Surrogate-model predictions

cubic In2O3, Al-on-In substitution and an extra Co atom between lattice sites side by side / ML-estimated HSE06 (remark: shallow levels aren't counted) / +2/+1 charge-state transition energy above the VBM: 2.06 eV
monoclinic Ga2O3, complex of one Sc atom in place of a host Ga atom and a single O vacancy at nearest-neighbour separation / estimated HSE06 (remark: shallow levels aren't counted) / ε(+2/0) referenced to the valence band edge: 2.79 eV
rock-salt MgO, Re on Mg's site next to interstitial F / ML-HSE06 (remark: shallow levels aren't counted) / energy of the +2/+1 transition above the valence band top: 2.51 eV
monoclinic HfO2, Mo_Hf-P_Hf pair / surrogate HSE06 (remark: shallow levels aren't counted) / +1/-1 level relative to the VBM: 4.03 eV